## PrAsO4 (praseodymium(III) arsenate) (I4_1/a, no. 88)
ML-r2SCAN shifted to the HSE06 gap results
ordinary-ray index of refraction at a wavelength of 589 nm: 1.90

## La3Ta2N5O2 (I4/mmm)
ML-r2SCAN shifted to the HSE06 gap results
ordinary-ray index of refraction at a wavelength of 589 nm: 3.21

## potassium cerium bismuth selenide (K3CeBi3Se8) (R-3m, no. 166)
ML-r2SCAN+rVV10 shifted to the HSE06 gap results
ordinary-ray index of refraction at a wavelength of 589 nm: 3.35

## KSrSb3O9 (P-6c2, no. 188)
ML-r2SCAN shifted to the HSE06 gap results
ordinary-ray index of refraction at a wavelength of 589 nm: 1.78

## CsAt2 (I4/mmm, no. 139)
ML-r2SCAN+rVV10 shifted to the HSE06 gap results
ordinary-ray index of refraction at a wavelength of 589 nm: 2.22

## aleksite (PbBi2Te2S2)
ML-r2SCAN+rVV10 shifted to the HSE06 gap results
ordinary-ray index of refraction at a wavelength of 589 nm: 5.86

## protactinium titanium iodide (PaTiI6) (P-31m, no. 162)
ML-r2SCAN+rVV10 shifted to the HSE06 gap results
ordinary-ray index of refraction at a wavelength of 589 nm: 2.17

## cesium potassium silver phosphide (CsK2Ag3P2) (R-3m, no. 166)
ML-r2SCAN+rVV10 shifted to the HSE06 gap results
ordinary-ray index of refraction at a wavelength of 589 nm: 3.46

## Rb2LaReN4 (I-4)
ML-r2SCAN shifted to the HSE06 gap results
ordinary-ray index of refraction at a wavelength of 589 nm: 2.44

## Ti2Rh2AlBi intermetallic (I-42d, no. 122)
ML-r2SCAN shifted to the HSE06 gap results
ordinary-ray index of refraction at a wavelength of 589 nm: 6.07

## LiSi3AgCO7 (R3m, no. 160)
ML-r2SCAN shifted to the HSE06 gap results
ordinary-ray index of refraction at a wavelength of 589 nm: 1.64

## AgNiFeF6 (P42nm)
ML-r2SCAN+U shifted to the HSE06 gap results
ordinary-ray index of refraction at a wavelength of 589 nm: 1.73